Ca₂F₁₂LuNa₂Nd (101) surface (space group P1) / ML-DFT (r2SCAN) / surface formation energy 0.65 J m⁻²
Rb3InPdBr6 (space group I4/mmm), (103) surface / ML-r²SCAN+rVV10 / surface formation energy 0.23 J m⁻²
amorphous Sb14Si8Te78 / ML-r²SCAN+D3 (remark: a learned potential made the glass) / form. energy 0.06 eV atom⁻¹
ZrSi (space group F-43m), (100) surface / ML-DFT (r2SCAN) / surface formation energy 1.01 J m⁻²
ScCu2Ga on F-terminated diamond(111) / ML-DFT (r2SCAN) / interfacial energy per unit area (γ_int) -4.97 J m⁻²
β-Al0.5In0.25Ga1.25O3/β-Al1.25Ga0.75O3 on β-Al1.5In0.5O3(010) / an ML model of a dielectric-dependent hybrid with spin–orbit coupling (remark: this method failed a lab check) / ΔEv (first layer relative to the second layer) 0.18 eV
Pm-3m KMgF3(110) on Fm-3m GeTe(110) / ML-r²SCAN+rVV10 with HSE06 band edges / ΔEv (film relative to the substrate) -6.22 eV
MnAlAs16IrS21 (space group P21), (10-1) surface / an ML model of the study of adsorption in HSE06 (starting from r²SCAN's structures) / HSE06 adsorption energy of CO -0.68 eV
amorphous 41Ta₂O₅-39Nb₂O₅-20La₂O₃ (mol%) / ML-DFT (r2SCAN) (remark: a learned potential made the glass) / total dielectric constant (electronic + ionic) 20.5
AlBiRa₂Se₂Te₃ (space group Cmc2₁) / ML-DFT (r2SCAN) / enthalpy of formation -1.31 eV atom⁻¹
BiS₁₉Sb₇ (space group P3m1) / ML-DFT (r2SCAN) / bulk modulus K 24.2 GPa
ordered Cs₂PbBr₁.₅Cl₄.₅ (space group C2) / ML-DFT (r2SCAN) / isotopically pure average lattice thermal conductivity at 300 K (r2SCAN, BTE) 0.291 W/m-K
Pbam Ca2SnO4(010) on P6/mmm LaZn5(0001) / ML-r²SCAN+rVV10 (remark: this method failed a lab check) / work of interfacial separation 2.32 J m⁻²
ordered Ba₁.₅Sr₀.₅ZrGeO₆ (space group P-1) / ML-DFT (r2SCAN) (remark: without LO-TO splitting) / top zone-centre optical mode 827 cm⁻¹
magnesium niobium oxide MgNb₃O₆ (space group P6₃22) / ML-DFT (r2SCAN) / estimated Eg 0.00 eV
hafnium tin fluoride HfSn₂F₈ (space group C2/m) / ML-r²SCAN+rVV10 / enthalpy of formation -3.17 eV atom⁻¹
Cu(001) on SiO2(101) (α-cristobalite structure) / ML-r²SCAN+rVV10 with HSE06 band edges / electron barrier height 3.66 eV
P-3m1 HfSe2(0001) on R3m InGaZnO4(11-20) / ML-r²SCAN+rVV10 with HSE06 band edges / ΔEv (film relative to the substrate) 0.71 eV
indium scandium oxide InSc₃O₆ (space group P2₁/m), Snᵢ defect, in the growth regime where the defect forms most readily / ML-r²SCAN with HSE06 band edges (remark: further charges may be stable) / formation energy with the Fermi level at midgap 3.30 eV
indium zirconium molybdenum oxide In₂ZrMoO₈ (space group Cmmm), (100) slab, from the bulk band edges / ML-DFT (r2SCAN) / ionization energy 7.49 eV
PSi₆V₁₀ (space group P-31m) / ML-DFT (r2SCAN) / modulus of elasticity in shear 137 GPa
Ba₄O₉Sb₂ (space group P321) / ML-hybrid DFT (HSE06) / enthalpy of formation -2.31 eV atom⁻¹
lanthanum tristannide (110) contact on ruthenium monosilicide (100) / ML-r²SCAN+rVV10 with HSE06 band edges (remark: this method failed a lab check) / electron barrier height 0.36 eV
a-Si₀.₈₃Mg₀.₁₇O₀.₉₉₃N₀.₅₅₈ / ML-DFT (r2SCAN) (remark: a learned potential made the glass) / form. energy -2.16 eV atom⁻¹